AlAs0.125Sb0.875/In0.1875Al0.8125As0.1875Sb0.8125 on GaSb(001)
functional: ML-HSE06 + SOC
remark: this method failed a lab check
hole barrier from the first layer into the second: -0.07 eV